Estimated by a model fitted to DFT

{"compound": "diamond-cubic Ge", "space_group": "Fd-3m, #227", "system": "(Cr_i–Au_Ge) defect complex", "method": "surrogate hybrid DFT (HSE06)", "binding energy (positive if they attract) (Au_Ge(-1) + Cr_i(+1) → Au_Ge–Cr_i(0)) [eV]": 1.37}
{"compound": "zincblende InP", "space_group": "F-43m, #216", "system": "(N_i–K_In) defect complex", "method": "ML-predicted hybrid DFT (HSE06)", "binding energy (positive if they attract) (Fermi level at mid-gap) [eV]": 1.07}
{"compound": "α-Al2O3", "system": "(Li_i–V_O) defect complex", "method": "surrogate hybrid DFT (HSE06)", "binding energy (positive if they attract) (Fermi level at the conduction band's bottom) [eV]": 2.14}
{"compound": "wurtzite GaN", "space_group": "P63mc", "system": "Re on Ga's site next to Si on Ga's site", "method": "estimated hybrid DFT (HSE06)", "binding energy (positive if they attract) (between neutral defects) [eV]": 0.74}
{"compound": "alpha-quartz SiO2", "space_group": "P3221", "system": "Ca on Si's site next to interstitial Fe", "method": "surrogate hybrid DFT (HSE06)", "binding energy (positive if they attract) (Ca_Si(-2) + Fe_i(0) → Ca_Si–Fe_i(-2)) [eV]": 0.63}
{"compound": "m-ZrO2", "system": "(Te_O–Ca_Zr) defect complex", "method": "ML-hybrid DFT (HSE06)", "binding energy (positive if they attract) (Ca_Zr(-2) + Te_O(+2) → Ca_Zr–Te_O(0)) [eV]": 1.68}
{"compound": "wurtzite AlN", "space_group": "P6_3mc, #186", "system": "(C_i–Fe_Al) defect complex", "method": "estimated hybrid DFT (HSE06)", "binding energy (positive if they attract) (Fe_Al(0) + C_i(0) → Fe_Al–C_i(0)) [eV]": 1.06}
{"compound": "alpha-quartz GeO2", "space_group": "P3121", "system": "P on Ge's site next to interstitial Cl", "method": "ML-hybrid DFT (HSE06)", "binding energy (positive if they attract) (P_Ge(+1) + Cl_i(0) → P_Ge–Cl_i(+1)) [eV]": 0.39}
{"compound": "beta-Ga2O3", "space_group": "C2/m, #12", "system": "(P_O–B_Ga) defect complex", "method": "ML-hybrid DFT (HSE06)", "binding energy (positive if they attract) (B_Ga(0) + P_O(-1) → B_Ga–P_O(-1)) [eV]": 0.69}
{"compound": "monoclinic HfO2", "system": "(Fe_i–Si_O) defect complex", "method": "ML-estimated hybrid DFT (HSE06)", "binding energy (positive if they attract) (Si_O(+3) + Fe_i(+1) → Si_O–Fe_i(+4)) [eV]": 0.65}
{"compound": "InGaZnO4", "space_group": "P2/m, #10", "system": "(Nb_Zn–Mg_In) defect complex, an ordered alloy", "method": "ML-estimated hybrid DFT (HSE06)", "binding energy (positive if they attract) (Mg_In(-1) + Nb_Zn(+3) → Mg_In–Nb_Zn(+2)) [eV]": 0.97}
{"compound": "ordered Hf0.5Zr0.5O2", "space_group": "Pc, #7", "system": "(Re_Hf–K_Hf) defect complex, an ordered alloy", "method": "ML-predicted hybrid DFT (HSE06)", "binding energy (positive if they attract) (K_Hf(-3) + Re_Hf(-1) → K_Hf–Re_Hf(-4)) [eV]": -0.17}
{"compound": "hexagonal La2O3", "space_group": "P-3m1, #164", "system": "(W_La–C_O) defect complex", "method": "ML-predicted hybrid DFT (HSE06)", "binding energy (positive if they attract) (C_O(+4) + W_La(+1) → C_O–W_La(+5)) [eV]": 1.12}
{"compound": "beta-Si3N4", "system": "(O_i–In_Si) defect complex", "method": "estimated hybrid DFT (HSE06)", "binding energy (positive if they attract) (Fermi level at the conduction band's bottom) [eV]": -0.78}
{"compound": "HfSiO4", "space_group": "I4_1/amd, #141", "system": "(Mg_Si–C_O) defect complex", "method": "ML-predicted hybrid DFT (HSE06)", "binding energy (positive if they attract) (C_O(-2) + Mg_Si(-2) → C_O–Mg_Si(-4)) [eV]": -2.11}
{"compound": "cubic AlAs", "system": "(H_i–V_Al) defect complex", "method": "ML-predicted hybrid DFT (HSE06)", "binding energy (positive if they attract) (v_Al(-2) + H_i(+1) → v_Al–H_i(-1)) [eV]": 2.08}
{"compound": "zinc-blende ZnS", "space_group": "F-43m", "system": "Cl on S's site next to Mg on Zn's site", "method": "surrogate hybrid DFT (HSE06)", "binding energy (positive if they attract) (between neutral defects) [eV]": 0.2}
{"compound": "2H-WSe2", "space_group": "P6_3/mmc, #194", "system": "(Mg_W–Hf_W) defect complex", "method": "surrogate hybrid DFT (HSE06)", "binding energy (positive if they attract) (Hf_W(-2) + Mg_W(-1) → Hf_W–Mg_W(-3)) [eV]": -0.3}
{"compound": "c-In2O3", "system": "complex of vanadium at an interstitial site and a Mo dopant on an In site", "method": "ML-hybrid DFT (HSE06)", "binding energy (positive if they attract) (Mo_In(+3) + vanadium_i(+3) → Mo_In–vanadium_i(+6)) [eV]": -2.71}
{"compound": "rhombohedral LaAlO3", "system": "(Sn_La–B_La) defect complex", "method": "ML-predicted hybrid DFT (HSE06)", "binding energy (positive if they attract) (B_La(+1) + Sn_La(+1) → B_La–Sn_La(+2)) [eV]": 0.47}
{"compound": "4H-SiC", "space_group": "P63mc", "system": "Bi on Si's site next to a vacancy of C", "method": "ML-hybrid DFT (HSE06)", "binding energy (positive if they attract) (Bi_Si(0) + v_C(0) → Bi_Si–v_C(0)) [eV]": 3.47}
{"compound": "c-BAs", "system": "(Ni_i–Lu_B) defect complex", "method": "surrogate hybrid DFT (HSE06)", "binding energy (positive if they attract) (Lu_B(0) + Ni_i(0) → Lu_B–Ni_i(0)) [eV]": 0.16}
{"compound": "B4 ZnO", "system": "(Cu_i–Ti_Zn) defect complex", "method": "ML-estimated hybrid DFT (HSE06)", "binding energy (positive if they attract) (Ti_Zn(+1) + Cu_i(+1) + e⁻ → Ti_Zn–Cu_i(+1)) [eV]": -0.13}
{"compound": "Si-I", "system": "(Hf_Si–Ge_Si) defect complex", "method": "ML-hybrid DFT (HSE06)", "binding energy (positive if they attract) (Ge_Si(0) + Hf_Si(0) → Ge_Si–Hf_Si(0)) [eV]": 0.08}